| Formula | Space group | Method | Result |
|---|---|---|---|
| orthorhombic Mg5 Nb1 Rh4 | Cmmm, No. 65 | ML-r2SCAN | plasma frequency 3.71 eV |
| rhombohedral Ca14 Mg1 Zr1 | R-3c, No. 167 | ML-r2SCAN | plasma frequency 1.86 eV |
| hexagonal Ca1 Mg3 Zr2 | P6/mmm, No. 191 | ML-r2SCAN | plasma frequency 2.67 eV |
| monoclinic Ag1 La2 Na1 Sb6 Y4 | P2/m, No. 10 | ML-r2SCAN+rVV10 | plasma frequency 1.82 eV |
| orthorhombic Cu1 Ni2 Pt1 | Cmmm, No. 65 | ML-r2SCAN | plasma frequency 6.13 eV |
| trigonal Al1 Os2 Ta1 | P-3m1, No. 164 | ML-r2SCAN | plasma frequency 1.78 eV |
| Ca3Y3ScSe8 | R-3m | ML-r2SCAN+rVV10 | plasma frequency 3.25 eV |
| tetragonal Mo4 Sb1 Ti5 | P4/mmm, No. 123 | ML-r2SCAN | plasma frequency 4.52 eV |
| YNaPd | P3m1 | ML-r2SCAN+rVV10 | plasma frequency 3.56 eV |
| monoclinic Ca1 Mn4 O12 Y3 | Pm, No. 6 | ML-r2SCAN+U | plasma frequency 2.38 eV |
| Ba2AgAl7 | P4mm | ML-r2SCAN, from the Fermi surface | mean plasma frequency 3.67 eV |
| tetragonal In3 Mo18 S36 Zr7 | I4/mmm, No. 139 | ML-r2SCAN+rVV10 | plasma frequency 0.98 eV |
| hexagonal Cu3 Pt2 Sr1 | P6/mmm, No. 191 | ML-r2SCAN | plasma frequency 5.04 eV |
| Ir2Ga | P63/mmc | ML-r2SCAN | plasma frequency 5.53 eV |
| orthorhombic B2 Ni1 Si1 W3 | Ibam, No. 72 | ML-r2SCAN | plasma frequency 2.93 eV |
| TmZrSb | I4/mmm | ML-r2SCAN | plasma frequency 3.49 eV |